Machine-learning estimates for real and hypothetical materials (not simulated directly)

| compound | symmetry | theory | electron band mass [mₑ] |
|---|---|---|---|
| Zn2MnO4 (zinc manganese oxide) | C2/c, No. 15 | ML-r2SCAN+U | 1.98 |
| K3Zn2MnF9 (potassium zinc manganese fluoride) | P4/mmm, No. 123 | ML-r2SCAN+U | 0.51 |
| SrSiAs2O8 | Cmc21, No. 36 | ML-r2SCAN | 0.50 |
| NH4In(HPO3)2 | P63mc, No. 186 | ML-r2SCAN+rVV10 | 0.64 |
| MgCl2·H2O | Pnma, No. 62 | ML-r2SCAN+rVV10 | 0.40 |
| Na8(O2)(OH)6 | P-1, No. 2 | ML-r2SCAN+rVV10 | 0.57 |
| C24H12In2N4O4 | P-1, No. 2 | ML-r2SCAN+rVV10 | 5.6 |
| Sr2LaInTe5 (strontium lanthanum indium telluride) | Cmc21, No. 36 | ML-r2SCAN+rVV10 | 0.29 |
| Rb3Cd2Cl2F5 | I4/mmm, No. 139 | ML-r2SCAN | 0.51 |
| NaTl2CrF6 (sodium thallium chromium fluoride) | Fm-3m, No. 225 | ML-r2SCAN+U | 0.86 |
| TlNbI3Br2Cl | P-1, No. 2 | ML-r2SCAN+rVV10 | 1.49 |
| C4H7O3B | Pc, No. 7 | ML-r2SCAN+rVV10 | 3.9 |
| C14H14AgClN4O4 | P-1, No. 2 | ML-r2SCAN+rVV10 | 6.4 |
| MgCr(PO4)(OH) | I-4, No. 82 | ML-r2SCAN+U | 5.2 |
| RbEuCu2F8 (rubidium europium copper fluoride) | I422, No. 97 | ML-r2SCAN | 24.4 |
| Ba2H2ICl | P4/nmm | ML-r2SCAN+rVV10 | 0.53 |
| C12H11NO3 | Pc | ML-r2SCAN+rVV10 | 6.6 |
| Cd3Al4O9 | C2/m | ML-r2SCAN | 0.35 |
| KAuF3 (potassium gold fluoride) | C2/m, No. 12 | ML-r2SCAN+rVV10 | 1.09 |
| Ba5(PO4)3F | P63/m | ML-r2SCAN | 0.53 |
| C3H6BiI2NS2 | C2/c, No. 15 | ML-r2SCAN+rVV10 | 1.77 |
| Cu2ZnO4 (copper zinc oxide) | Fd-3m, No. 227 | ML-r2SCAN+U | 0.90 |
| Ca3LaRhSe6 (calcium lanthanum rhodium selenide) | R-3c, No. 167 | ML-r2SCAN | 1.78 |
| CsKCa2Sn3P6 | Pba2 | ML-r2SCAN+rVV10 | 0.29 |
| Pb2PoSe4 | I4/m, No. 87 | ML-r2SCAN+rVV10 | 0.248 |
| Na2Nd2MgScSbSe8 | P-1, No. 2 | ML-r2SCAN+rVV10 | 0.83 |
| YNbAs2O9 | C2 | ML-r2SCAN | 2.17 |
| Na2Zn2SiS5 | P21 | ML-r2SCAN | 0.31 |
| MnNi2H30I10N10 | Pmn21, No. 31 | ML-r2SCAN+rVV10 | 10.7 |
| BaSr2WN4 (barium strontium tungsten nitride) | Pbca, No. 61 | ML-r2SCAN | 1.26 |
| Mg3V4P2Se9 | R3, No. 146 | ML-r2SCAN+rVV10 | 3.9 |
| AgHf2TeO8 | Cmmm | ML-r2SCAN | 3.0 |